Estimates from a network trained on simulations (not first-principles results).

## CuYTe2 [P3m1], 300 K
ML-r2SCAN results
isotopically pure κph: 3.7 W/m·K